# Output of a DFT surrogate for possibly hypothetical materials

crystal; space group; system; method; remark; result
orthorhombic Ga2 Ge3 Hf2; Cmcm, #63; -; ML-DFT-r2SCAN; -; 633 nm reflectance 60.3 %
orthorhombic Se6 Sr1 Y4; Cmcm, #63; -; ML-DFT-r2SCAN; -; interband contribution to ε_2 at 1 eV 8.6
SrPtO3; R-3; -; ML-r2SCAN+U shifted to the HSE06 gap; -; 589 nm birefringence 0.201
rhombohedral F6 Os1 Rb1; R-3m, #166; -; ML-r2SCAN shifted to the HSE06 gap; -; n_c(589 nm) 1.57
C6H14N8O4; P21/c; -; ML-r2SCAN+rVV10 shifted to the HSE06 gap; -; maximum theoretical PV efficiency for a 0.5-micrometer-thick absorber (direct absorption only) 0.0 %
orthorhombic B3 Cu10 O22 Te3; Amm2, #38; -; ML-DFT-r2SCAN; -; Fermi-level density of states g(E_F) in the presence of SOC 0.136 per eV per atom
LaTmZnGa6Pd; Pm; -; ML-DFT-r2SCAN; -; ħω_p,min 2.88 eV
CaMg4Al3Pt7W; I422; -; ML-DFT-r2SCAN; -; DOS(E_F) 0.362 per eV per atom
GeS (001) [Pnma]/MoO3 (100) [Pnma]; -; -; ML-r2SCAN+rVV10; -; interfacial dipole shift -1.68 eV
Os3AlSi2; P3m1; -; ML-DFT-r2SCAN; -; energy of the lowest-lying plasmon 19.0 eV
orthorhombic Ca1 Pd1 Zn3; Cmcm, #63; -; ML-DFT-r2SCAN; -; E_coh with spin-orbit coupling 2.56 eV per atom
monoclinic B3 Dy1 O9 Rb6; P21/c, #14; Si_B defect; ML-DFT-HSE06; "further charges may be stable; 4f levels left out"; trap depth E_c − E_t (1+/0) 1.77 eV